Surrogate-model predictions

ML-HSE06 predicts that a complex of beryllium at an aluminum site and an extra, interstitial copper atom in θ-Al2O3 (remark: shallow levels aren't counted) has a ε(+1/0) above the valence band maximum of 2.92 eV.
ML-estimated HSE06 predicts that a nearest-neighbor pair of a Hf vacancy and Si replacing an O atom in monoclinic HfO2 (remark: shallow levels aren't counted) has a +4/+2 level, VBM-referenced of 2.03 eV.
surrogate HSE06 gives a Be interstitial beside F in place of one N atom in wurtzite GaN (remark: shallow levels aren't counted) a ε(+2/0) above the valence band maximum of 2.94 eV.
estimated HSE06 predicts that the +2 state of Pd interstitial in InP [F-43m] (zinc-blende) has a migration barrier of 0.88 eV.
ML-estimated r2SCAN predicts that the +6 state of mobile interstitial Te in GeO2 [P3121] (α-quartz) has a hopping barrier for long-range diffusion of 2.21 eV.
ML-estimated HSE06 predicts that the 1NN complex of the In_Mg substitutional defect with the F-on-O substitution in rock-salt MgO has a complex binding energy, F_O(+1) + In_Mg(+1) → F_O–In_Mg(+2) of -0.64 eV.
ML-estimated HSE06 gives hydrogen in an interstitial position next to a substitutional vanadium impurity in elemental silicon (Si) a binding energy (positive if they attract) (between neutral defects) of 1.46 eV.
surrogate r2SCAN gives the interstitial Ag atom, q = 0 in HfZrO4 (ordered ferroelectric) a migration enthalpy of 1.11 eV.
estimated HSE06 gives I on O's site next to interstitial F in α-quartz SiO2 a binding energy (positive if they attract) (I_O(+1) + F_i(0) → I_O–F_i(+1)) of 2.27 eV.
estimated HSE06 gives the nearest-neighbour configuration of the Mn-on-Al substitution and the Ga-on-Al substitution in wurtzite AlN [P63mc] (remark: shallow levels aren't counted) a transition level above valence band (0/-1) of 2.35 eV.
estimated HSE06 gives the Ta_Zr-W_Zr complex in monoclinic ZrO2 [P21/c] a fixed-charge binding energy for Ta_Zr(0) + W_Zr(-1) → Ta_Zr–W_Zr(-1) of 0.15 eV.
surrogate HSE06 predicts that the Be_Ga-In_Ga pair in zinc-blende GaAs has a binding energy of the -1 complex of 0.02 eV.